| Compound | Theory | Remark | Result |
|---|---|---|---|
| film of Ni(001) on PbF2(111) | ML-r²SCAN+rVV10 with HSE06 band edges | - | electron barrier 2.37 eV |
| AgPt on amorphous ZrO2 with 2 O/nm² between them | ML-DFT (r2SCAN) | a learned potential made the glass | unrelaxed work of separation 1.95 J/m² |